Approximate values from a learned model (not calculations)

ML-r2SCAN predicts that MgNbSn4 (I4/mcm) has a transverse contraction ratio of 0.305. ML-r2SCAN gives TlIn2O4 (C2) a mean atomic volume of 14.4 Å³/atom. ML-r2SCAN gives Hf3ScV12CrGa3 (Pmmm) an optical reflectivity R at 633 nm of 57.5 %. ML-r²SCAN with HSE06 band edges predicts that Ag on 6H-SiC(0001) (remark: this method failed a lab check) has a p-type Schottky barrier height of 1.70 eV. ML-r2SCAN predicts that Mn2Ni9Al (P4/mmm) has a saturation magnetic polarisation J_s of 1.048 T. ML-r2SCAN predicts that TiCuAuGa (F-43m) has a bulk-to-shear modulus ratio of 5.73. ML-r²SCAN with spin–orbit coupling predicts that Sr6Tb4Si3O18 (P312) has a VB spin-splitting coefficient α of 0.0789 eV Å. ML-r2SCAN predicts that CaP7 (P2_1/c) has an electron Fröhlich parameter α_e of 0.69. ML-r2SCAN predicts that La2Rh4GaSb3 (P-4m2) has an optical reflectivity R at 550 nm of 43.5 %. ML-r²SCAN+U gives Y2CrPtO8 (Cmmm) an E-modulus of 172 GPa. ML-r²SCAN+rVV10 predicts that P-421m BaS3(100) on P-31m InSiTe3(0001) has an interfacial dipole of 0.06 eV. ML-r²SCAN+rVV10 predicts that Rh(001) deposited on SiC(11−20) (4H type) has an interfacial separation of 1.70 Å.